Estimates from a network trained on simulations for possibly hypothetical materials (not simulated directly).

Calculations on orthorhombic MgSiN2 (120) on tetragonal LaOBr (001) with ML-r2SCAN+rVV10 with HSE06 band edges yield a conduction offset (film less substrate) of 2.0 eV.